Estimated by a model fitted to DFT

crystalline InGaZnO4, with Ga and Zn ordered in rows, S_O substitution next to an extra, interstitial N atom | estimated HSE06 (remark: shallow levels aren't counted) | +1/0 level relative to the VBM: 2.03 eV
α-quartz SiO2, substitutional C on the O site with a vacancy left by a missing Si atom as its nearest neighbour | surrogate HSE06 | pair binding energy for a Fermi level at mid-gap: 6.77 eV